# Predictions of a model fitted to DFT

## monoclinic Cd3Se2S (#9), B substitutional on S, at the chemical potential limit most favorable to the defect
ML-r2SCAN+rVV10 with HSE06 band edges results
remark: further charges may be stable
formation energy with Fermi level at valence band top (charge +2): 2.84 eV

## tetragonal Sr8Ti3Sn3O20 (#81)
ML-r2SCAN results
longitudinal sound speed: 6.76 km/s

## Fe4Ge5Cu (P4/mmm)
ML-r2SCAN results
Debye temperature: 377 K

## Sr2Sc3Ni2Ge2As3Pb (Cm)
ML-r2SCAN results
magnetisation: 0.016 T

## P63mc ZnO(0001)B on a Fm-3m PbS(100) substrate, lattice match 2
ML-r2SCAN+rVV10 results
interface dipole: 0.39 eV

## trigonal Na8La2Mg2Sb4Ir3 (#156)
ML-r2SCAN results
absorption of a small sphere in water (700 to 1350 nm): 6.68 μm²/μm³

## monoclinic ErScFe2Ge2C (#8)
ML-r2SCAN results
Poisson ratio: 0.256

## Mg2NiRhO6 (R3)
ML-r2SCAN results
size of the spin polarisation at Fermi level: 97.7 %

## amorphous Ge47N33H20 (density 2.210 g/cm³)
ML-r2SCAN+rVV10 results
remark: a learned potential made the glass
mean bond length: 2.010 Å

## rhombohedral KCa3SbO6 (#167)
ML-r2SCAN results
distance to the next valence band: 0.003 eV

## monoclinic C2H7GaO2Se (#14)
ML-r2SCAN+rVV10 shifted to the HSE06 gap results
birefringence at 589 nm: 0.094

## orthorhombic MgCoPdZn (#62)
ML-r2SCAN results
colour CIELAB (L*): 82.5

## orthorhombic MgTa2S4 (#44)
ML-r2SCAN results
vibrational free energy (200 K): 32.0 meV/atom

## V4W5Mo (P4/mmm)
ML-r2SCAN results
colour CIELAB (L*): 79.6

## orthorhombic Mg3Zn8Ga21Rh32 (#47)
ML-r2SCAN results
density: 10.2 g/cm³

## hexagonal Sr2RhSb3 (#187)
ML-r2SCAN results
cohesive energy: 3.60 eV/atom

## rhombohedral Ca2NiRh (#160)
ML-r2SCAN results
size of the spin polarisation at Fermi level: 20.1 %

## orthorhombic ScTeS (#71)
ML-r2SCAN+rVV10 results
highest plasma frequency: 6.05 eV

## hexagonal La3AgSiSe7 (#173)
ML-r2SCAN+rVV10 results
electron mass (in the ab plane): 1.23 m_e

## cubic WHf(100) (#227)
ML-r2SCAN results
tensile surface stress averaged over directions: 2.38 N/m

## orthorhombic MnNb3V3Ir3Au (#35)
ML-r2SCAN results
resistivity times mean free path along best axis: 15.7 ×10⁻¹⁶ Ω m²

## tetragonal Fr2AgCl5 (#107)
ML-r2SCAN+rVV10 shifted to the HSE06 gap results
birefringence at 589 nm: 0.83

## U8N5 (Pmmm)
ML-r2SCAN results
net magnetic moment: 0.001 μB/atom

## monoclinic Cu2NiGeS4 (#5)
ML-r2SCAN results
highest phonon frequency: 392 cm-1

## cubic Rb18Mn4NiBr24Cl4 (#225)
ML-r2SCAN+U+rVV10 results
net magnetic moment: 0.002 μB/atom

## monoclinic Cs2LiMn2Ge2O10 (#14)
ML-r2SCAN + SOC results
r2SCAN gap with the coupling: 1.26 eV

## Mg4Nb2O9 (P-3c1), Mo on Nb's site, in the growth that favours it most
ML-r2SCAN with HSE06 band edges results
remark: further charges may be stable
formation energy with Fermi level at valence band top (charge -1): 4.37 eV

## trigonal ordered Ba0.5Ca0.5O (#152)
ML-HSE06 results
predicted band gap with spin-orbit coupling: 4.37 eV

## orthorhombic Na2CuSi2O6 (#43)
ML-r2SCAN results
largest longitudinal e: 0.58 C/m²

## KTlCl4 (R3m)
ML-r2SCAN+rVV10 shifted to the HSE06 gap results
refractive index at 589 nm: 1.83

## CaZr2VO8 (Cmmm)
ML-r2SCAN results
universal anisotropy index: 4.1

## rhombohedral B3H4C9Se7 (#146)
ML-r2SCAN + SOC results
valence spin splitting: 13.56 meV